Estimated by a model fitted to DFT

zincblende SiC, complex formed by O at the C position and an interstitial Li atom (O_C–Li_i) / ML-predicted HSE / association energy for (O_C-Li_i)^{1+} from O_C^{0} + Li_i^{1+} (> 0 is attractive) 0.88 eV